Surrogate-model predictions

| crystal | functional | remark | result |
|---|---|---|---|
| monoclinic TaSb₂(10-1) with a monoclinic TaTe₂(20-1) overlayer | surrogate r2SCAN+rVV10 | - | work of separation (WoS) 0.5 J/m2 |
| cubic CdO(100) with a cubic Mg₂Sn(110) overlayer | surrogate r2SCAN+rVV10 | - | work of separation (WoS) 1.4 J/m2 |
| Hf(0001) bonded to rock salt-structured HfN(110) | surrogate r2SCAN+rVV10 | this method has passed no lab check, and failed one on pairs that react | interfacial cleavage energy 3.8 J/m2 |
| Im-3m Ir3Ge7(110) on Fm-3m Ni(110) | surrogate r2SCAN+rVV10 | - | work of separation (WoS) 3.6 J/m2 |
| hexagonal ScB₂(10-11) with a monoclinic TaS₃(10-1) overlayer | surrogate r2SCAN+rVV10 | - | work of separation (WoS) 1.3 J/m2 |
| tetragonal CaGeN₂(110) with a cubic LuMg(100) overlayer | surrogate r2SCAN+rVV10 | this method failed a lab check: work of separation | work of separation (WoS) 3.3 J/m2 |
| cubic Au(110) with a cubic HoTl(110) overlayer | surrogate r2SCAN+rVV10 | - | work of separation (WoS) 2.9 J/m2 |
| monoclinic ZnWO₄(010) with a cubic LaBi(100) overlayer | surrogate r2SCAN+rVV10 | this method failed a lab check: work of separation | work of separation (WoS) 1.3 J/m2 |
| orthorhombic CoAsS(010) with a tetragonal ZnSnP₂(100) overlayer | surrogate r2SCAN+rVV10 | - | work of separation (WoS) 1 J/m2 |
| Pm-3n Mo3Ga(111) on Im-3m Fe(110) | surrogate r2SCAN+rVV10 | - | work of separation (WoS) 4.6 J/m2 |
| hexagonal ZnO(11-20) with a tetragonal FePd(001) overlayer | surrogate r2SCAN+rVV10 | this method failed a lab check: work of separation | work of separation (WoS) 2.6 J/m2 |
| R-3m KPrO2(10-14) on I4/mmm BaO2(001) | surrogate r2SCAN+rVV10 | - | work of separation (WoS) 1 J/m2 |
| P4/nmm PrOI(001) on I-42m Cu2CdSnTe4(001) | surrogate r2SCAN+rVV10 | - | work of separation (WoS) 0.2 J/m2 |
| R-3m MoB2(10-11) on Cmcm YSi(001) | surrogate r2SCAN+rVV10 | - | work of separation (WoS) 2.6 J/m2 |
| tetragonal AgGaSe₂(101) with a cubic LaMg₃(111) overlayer | surrogate r2SCAN+rVV10 | this method failed a lab check: work of separation | work of separation (WoS) 2.3 J/m2 |
| orthorhombic CaTiO₃(010) with a cubic CoSi₂(110) overlayer | surrogate r2SCAN+rVV10 | this method failed a lab check: work of separation | work of separation (WoS) 1.3 J/m2 |
| hexagonal CdS(10-10) with a cubic TbAs(100) overlayer | surrogate r2SCAN+rVV10 | this method failed a lab check: work of separation | work of separation (WoS) 0.7 J/m2 |
| cubic CaF₂(111) with a cubic CsHgF₃(100) overlayer | surrogate r2SCAN+rVV10 | - | work of separation (WoS) 0.6 J/m2 |
| P-43m Cu3TaSe4(110) on P63mc ZnO(11-20) | surrogate r2SCAN+rVV10 | - | work of separation (WoS) 0.8 J/m2 |
| cubic BaZrO₃(100) with a trigonal PdTe₂(0001) overlayer | surrogate r2SCAN+rVV10 | this method failed a lab check: work of separation | work of separation (WoS) 0.5 J/m2 |
| I4/m Nb4N5(100) on Pnma ThS2(001) | surrogate r2SCAN+rVV10 | this method failed a lab check: work of separation | work of separation (WoS) 1.5 J/m2 |
| cubic HoTe(100) with a tetragonal SrGa₄(103) overlayer | surrogate r2SCAN+rVV10 | - | work of separation (WoS) 1.2 J/m2 |
| Fm-3m Ag(100) on F-43m InP(110) | surrogate r2SCAN+rVV10 | this method failed a lab check: work of separation | work of separation (WoS) 1.3 J/m2 |
| tetragonal PtS(101) with a tetragonal ThCl₄(101) overlayer | surrogate r2SCAN+rVV10 | - | work of separation (WoS) 0.6 J/m2 |
| monoclinic Ca₃WO₆(10-1) with a tetragonal InGaAs₂(100) [zincblende (110)] overlayer | surrogate r2SCAN+rVV10 | - | work of separation (WoS) 1.1 J/m2 |
| Fm-3m Ir(110) on Pnma PtGe(011) | surrogate r2SCAN+rVV10 | - | work of separation (WoS) 3.5 J/m2 |
| Fd-3m SrPd2(110) on Pm-3m TiTc(110) | surrogate r2SCAN+rVV10 | - | work of separation (WoS) 3.2 J/m2 |
| orthorhombic Cr₃C(001) with a hexagonal Ho(10-10) overlayer | surrogate r2SCAN+rVV10 | - | work of separation (WoS) 3.9 J/m2 |
| orthorhombic IrSi(011) with a rhombohedral B₁₃C₂(01-12) overlayer | surrogate r2SCAN+rVV10 | - | work of separation (WoS) 3.6 J/m2 |
| orthorhombic Bi₂GeO₅(110) with a cubic LaRu₂(100) overlayer | surrogate r2SCAN+rVV10 | this method failed a lab check: work of separation | work of separation (WoS) 2.9 J/m2 |
| orthorhombic GeS(100) with a tetragonal HfO₂(001) overlayer | surrogate r2SCAN+rVV10 | - | work of separation (WoS) 0.4 J/m2 |
| Cmcm YSi(001) on P42/mnm SnO2(100) | surrogate r2SCAN+rVV10 | this method failed a lab check: work of separation | work of separation (WoS) 2 J/m2 |